ML-r²SCAN predicts that LiSr2NTe (P4/mmm) has an atomisation energy per atom of 3.58 eV atom⁻¹. ML-r²SCAN gives orthorhombic Hf$_3$Sr$_2$Ge$_5$ (Ibam) an atomisation energy per atom of 4.86 eV atom⁻¹. ML-r²SCAN gives cubic PtNi$_2$Ga$_{12}$Mn$_3$Sc$_6$ (P$\bar{4}$3m) an atomisation energy per atom of 4.08 eV atom⁻¹. ML-r²SCAN predicts that AlCoZrO5 (Pca21) has an atomisation energy per atom of 6.30 eV atom⁻¹. ML-r²SCAN predicts that monoclinic WFeNa$_3$ (C2/m) has an atomisation energy per atom of 2.78 eV atom⁻¹. ML-r²SCAN gives tetragonal Ti$_4$SiB (P4/mcc) an atomisation energy per atom of 5.50 eV atom⁻¹. ML-r²SCAN+rVV10 gives monoclinic Ti$_3$AlCuRe$_2$As$_2$Rh (P2/m) an atomisation energy per atom of 5.70 eV atom⁻¹. ML-r²SCAN gives orthorhombic La$_{12}$Si$_3$Te$_9$Ir$_{14}$Ru$_2$ (Amm2) an atomisation energy per atom of 5.97 eV atom⁻¹. ML-r²SCAN predicts that Zr3C2Ge3 (C2/m) has an atomisation energy per atom of 6.17 eV atom⁻¹. ML-r²SCAN+rVV10 gives monoclinic Se$_6$F$_6$N$_2$O$_4$ (Pc) an atomisation energy per atom of 3.29 eV atom⁻¹. ML-r²SCAN gives La17S24 (I-4) an atomisation energy per atom of 5.82 eV atom⁻¹. ML-r²SCAN gives hexagonal Cu$_2$Ca$_2$SbAs (P$\bar{6}$m2) an atomisation energy per atom of 3.70 eV atom⁻¹. ML-r²SCAN+rVV10 predicts that triclinic Pb$_2$LiCsBr$_6$ (P1) has an atomisation energy per atom of 3.05 eV atom⁻¹. ML-r²SCAN predicts that monoclinic Nb$_2$K$_2$O$_5$F$_2$ (C2/c) has an atomisation energy per atom of 5.74 eV atom⁻¹. ML-r²SCAN predicts that Cs6Al6Ag3P5S14 (Pmmm) has an atomisation energy per atom of 3.76 eV atom⁻¹. ML-r²SCAN predicts that SrPt3Ti9 (R32) has an atomisation energy per atom of 5.30 eV atom⁻¹. ML-r²SCAN gives cubic Ac$_3$NaGeTe$_3$ (Pm$\bar{3}$m) an atomisation energy per atom of 4.34 eV atom⁻¹. ML-r²SCAN gives trigonal MnTiCeSi$_2$ (P321) an atomisation energy per atom of 4.89 eV atom⁻¹. ML-r²SCAN predicts that tetragonal ZrSc$_6$N$_7$ (I4/mmm) has an atomisation energy per atom of 6.72 eV atom⁻¹. ML-r²SCAN+rVV10 gives tetragonal InHg$_2$AgTe$_4$ (I$\bar{4}$) an atomisation energy per atom of 2.39 eV atom⁻¹. ML-r²SCAN+rVV10 gives monoclinic NpCs$_2$I$_4$Cl$_2$ (C2/m) an atomisation energy per atom of 3.41 eV atom⁻¹. ML-r²SCAN gives ScMgZn2Ga2 (P-3m1) an atomisation energy per atom of 2.76 eV atom⁻¹. ML-r²SCAN gives trigonal PdIn$_2$Si (P3) an atomisation energy per atom of 3.65 eV atom⁻¹. ML-r²SCAN gives tetragonal Mo$_2$VTi (P$\bar{4}$) an atomisation energy per atom of 5.21 eV atom⁻¹.